# A fitted model's guesses for possibly hypothetical materials (not calculations)

## GeSe (space group P-1)
ML-HSE06 results
estimated smallest same-k valence-to-conduction gap with SOC: 1.25 eV

## Pt3Zn2Se8 (space group C2/m)
ML-HSE06 results
estimated smallest same-k valence-to-conduction gap with SOC: 1.06 eV

## PtGa8O8 (space group P21/c)
ML-HSE06 results
estimated smallest same-k valence-to-conduction gap with SOC: 2.48 eV

## As2TeSeS (space group Cc)
ML-r2SCAN results
estimated smallest same-k valence-to-conduction gap with SOC: 0.97 eV

## ThAs2O6F2 (space group P-3m1)
ML-r2SCAN+rVV10 results
estimated smallest same-k valence-to-conduction gap with SOC: 4.85 eV

## KTlMgF6 (space group P42nm)
ML-HSE06 results
estimated smallest same-k valence-to-conduction gap with SOC: 5.53 eV

## RbSr2EuF8 (space group I-4m2)
ML-r2SCAN results
estimated smallest same-k valence-to-conduction gap with SOC: 1.24 eV

## AlFeAg2Te2Br12 (space group P-1)
ML-HSE06 results
estimated smallest same-k valence-to-conduction gap with SOC: 1.96 eV

## LiTlO (space group C2/m)
ML-r2SCAN results
estimated smallest same-k valence-to-conduction gap with SOC: 1.92 eV

## In4TeH4O3 (space group Cc)
ML-r2SCAN+rVV10 results
estimated smallest same-k valence-to-conduction gap with SOC: 1.47 eV

## Na3Mg2PaS6 (space group C2/m)
ML-HSE06 results
estimated smallest same-k valence-to-conduction gap with SOC: 3.25 eV

## HfTa(PSe4)3 (space group R3c)
ML-HSE06 results
estimated smallest same-k valence-to-conduction gap with SOC: 1.58 eV

## Pd2BrF11 (space group Ibam)
ML-r2SCAN+rVV10 results
estimated smallest same-k valence-to-conduction gap with SOC: 0.94 eV

## C15H13N3 (space group Imma)
ML-r2SCAN+rVV10 results
estimated smallest same-k valence-to-conduction gap with SOC: 2.49 eV

## CsAt2 (space group C2/m)
ML-r2SCAN+rVV10 results
estimated smallest same-k valence-to-conduction gap with SOC: 1.10 eV

## TeS3 (space group P-1)
ML-GW (G₀W₀@r2SCAN) results
estimated smallest same-k valence-to-conduction gap with SOC: 2.18 eV